These calculated values have been blurred a little, so none is exact

According to approximate HSE06 hybrid DFT, the C<sub>i</sub>–O<sub>i</sub> complex in 4H-SiC in P6<sub>3</sub>mc has a charge-state transition level (+/0) referenced to the VBM of 2.15 eV. At the approximate HSE06 hybrid DFT level, the Ga<sub>Al</sub>–Ti<sub>Al</sub> complex in wurtzite AlN shows a charge-state transition level (+/0) referenced to the VBM of 3.01 eV. At the approximate HSE06 hybrid DFT level, the Y<sub>Al</sub>–V<sub>Al</sub> complex in alpha-Al<sub>2</sub>O<sub>3</sub> in R-3c (remark: Y_Al–v_Al can rearrange into a lower defect) shows a charge-state transition level (0/−) under the CBM of 6.29 eV. At the approximate HSE06 hybrid DFT level, the V<sub>S</sub>–H<sub>i</sub> complex in 2H-MoS<sub>2</sub> in P6<sub>3</sub>/mmc shows an E<sub>bind</sub> for Fermi energy at the conduction band edge (positive if bound) of 2.38 eV. According to approximate HSE06 hybrid DFT, the Hf<sub>Si</sub>–Sn<sub>Si</sub> complex in low quartz (SiO<sub>2</sub>) has an E<sub>bind</sub> for Hf<sub>Si</sub>[0] + Sn<sub>Si</sub>[0] → (Hf<sub>Si</sub>–Sn<sub>Si</sub>)[0] (positive if bound) of -0.45 eV. At the approximate HSE06 hybrid DFT level, the F<sub>O</sub>–H<sub>i</sub> complex in tetragonal SnO shows a charge-state transition level (2+/0) referenced to the VBM of 0.1 eV. According to approximate HSE06 hybrid DFT, the Ca<sub>Hf</sub>–N<sub>O</sub> complex in monoclinic HfO<sub>2</sub> in P2<sub>1</sub>/c has a charge-state transition level (2+/+) referenced to the VBM of 2.1 eV. At the approximate HSE06 hybrid DFT level, the As<sub>Ga</sub>–Cu<sub>Ga</sub> complex in zinc-blende GaAs in F-43m shows an E<sub>bind</sub> for As<sub>Ga</sub>[+] + Cu<sub>Ga</sub>[2−] → (As<sub>Ga</sub>–Cu<sub>Ga</sub>)[−] (positive if bound) of 0.33 eV.